These calculated values have been blurred a little, so none is exact.

For a system consisting of O_i at the Ge/Si0.25Ge0.75(001) heterointerface (0.79×10¹⁴/cm²) (remark: the alloy is an ordered stand-in), the approximate DFT (r2SCAN) change in band lineup (Ge minus Si0.25Ge0.75) is about 0.00 eV.
At the approximate HSE06 + spin-orbit coupling level, the valence band discontinuity ΔEv (positive if higher in the first layer) for the junction between Ga0.5Al0.5N and Ga0.9375Al0.0625N, coherently strained to (10−10)-oriented GaN (remark: this method failed a lab check: barrier for holes) is about -0.23 eV.
If approximate hybrid DFT (HSE06) is used for the P_Ge-Sb_Si complex in zinc-blende SiGe (ordered arrangement of the alloy atoms), the resulting binding energy Eb (neutral defects, energy released on pairing) is 0.71 eV.
Within the approximate HSE06 (Ansatz, on a learned potential's structure, coarse mesh) approximation, the segregation energy normalized by the number of defects for a Σ9(114) GB in tungsten containing a monovacancy at the large-volume site takes the value -3.8 eV.
With approximate DFT (r2SCAN), the migration barrier in all three dimensions for V_C-mediated Sb_C diffusion in diamond-cubic carbon (Fd-3m, cubic, q = -1) (remark: r2SCAN's barrier changed by -0.91 eV from the smaller supercell to the larger, so it may not be converged in the cell's size) is about 10.5 eV.
The (0/+) level relative to the valence band maximum obtained with approximate PBE0 for the Al_Y-V_O complex in cubic yttrium oxide is about 4.7 eV.
Entry for Cl_i at the In0.5Al0.5P/In0.5Ga0.5P(001) heterointerface (1.55×10¹⁴/cm²): approximate hybrid DFT (HSE06) partitioning energy (bulk In0.5Al0.5P minus bulk In0.5Ga0.5P) = -0.2 eV.
The short answer is that the approximate PBE0 binding energy Eb (W_Hf[0] + H_i[+] ⇌ (W_Hf–H_i)[+], energy released on pairing) for the W_Hf-H_i complex in monoclinic hafnium oxide is about 0.36 eV.
With the approximate r2SCAN (Ansatz, mesh ang: 32) functional, the segregation energy normalized by the number of defects for a Σ5 twist (100) grain boundary in Co with F in hole 3 and N for its roomy atom and B for its tight atom works out to about -1.3 eV.
If approximate DFT (r2SCAN) is used for V_Cd-mediated Na_Cd diffusion in zinc-blende cadmium telluride (F-43m, cubic, q = -3) (remark: The guest and the vacancy have formal charges of one sign, so they may repel, and be kept together only by the definition; In r2SCAN a form with the empty site further from the guest, or the host further rearranged, lies up to 0.2 eV below the lowest compact form), the resulting migration barrier in all three dimensions is about 1.13 eV.
Note that the approximate DFT (r2SCAN) segregation energy E_seg from the In0.5Ga0.5P interior for Mg in place of Al, Ga or In at the interface of In0.5Al0.5P on In0.5Ga0.5P(001) (1.55×10¹⁴ per cm²) is about 0.1 eV.
For Pnnm FeAs2(001) on F-43m CdTe(110), the approximate r2SCAN+rVV10 with HSE06 band edges conduction band discontinuity ΔEc (positive if higher in the film) is about 0.27 eV.
Applied to the junction between AlP0.125As0.875 and gallium arsenide, coherently strained to (001)-oriented GaAs, approximate HSE06 + spin-orbit coupling gives the conduction band discontinuity ΔEc (positive if higher in the second layer) as 0.18 eV.
